Estimates, from a fitted model

# ML-estimated band gap E_g [electron-volts]; ML-estimated Debye temperature θ_D [K]; ML-estimated electronic permittivity; ML-estimated thermal conductivity [W m⁻¹ K⁻¹]; ML-estimated low-frequency dielectric constant
Sr3Sn0.71Bi2.29Se8: 0.71 195 11.0 0.468 50
Cu0.147Ag0.003Bi2Se3: 0.63 162 18.4 0.68 74
Sr2LiCo3O6: 1.70 393 4.22 2.91 12.9
VOF (Pmmn): 1.78 490 4.02 6.2 11.4
Sc0.97Te0.03NiSb (F-43m): 0.29 393 16.2 7.0 20.7
CsGdAlTl3O5: 2.67 197 4.61 0.95 17.7
SrSbO2F: 3.45 275 3.52 1.54 12.6
CsPbI2.6Br0.4: 1.90 107 5.0 0.234 18.3